Predictions of a model fitted to DFT:

We ran ML-r²SCAN+rVV10 on amorphous Al62Hf21Ti17 oxide (remark: a learned potential made the glass) and found that its density is 5.0 g/cm³.
When CoSn2 on SiGe(110) is calculated with ML-r²SCAN with HSE06 band edges (remark: this method failed a lab check), the electron barrier is 0.8 eV.